Calculated results with some random noise added

{"compound": "monoclinic HfO2", "system": "Ba_Hf-C_O pair", "method": "approximate HSE06", "binding energy (positive if they attract) (Fermi level at mid-gap) [eV]": 3.34}